Task: estimate the ML-r2SCAN+rVV10 with HSE06 band edges result for a low-BaSi2O5(100)/tetragonal AgGaSe2(110) heterostructure.
Answer: CBO (BaSi2O5 relative to AgGaSe2) 3.73 eV

Q: What does ML-r2SCAN+rVV10 with HSE06 band edges give for a B1 KF(100)/orthorhombic BiTaO4(010) heterostructure?
A: The CBO (KF relative to BiTaO4) is 1.57 eV.

Q: What does ML-r2SCAN+rVV10 with HSE06 band edges give for a tetragonal SnO2(100)/anosovite-type Ta3N5(110) heterostructure?
A: The CBO (SnO2 relative to Ta3N5) is -1.50 eV.

Task: estimate the ML-r2SCAN+rVV10 with HSE06 band edges result for an antifluorite K2S(111)/tetragonal SnO2(100) heterostructure, coincidence cell 2.
Answer: CBO (K2S relative to SnO2) 3.38 eV